Surrogate-model predictions

* 4H-SiC [P63mc], P on Si's site next to interstitial Mn: estimated DFT-HSE06 pairing energy (energy cost of separating the pair) for (P_Si–Mn_i)× from P_Si• + Mn_i′ 0.74 eV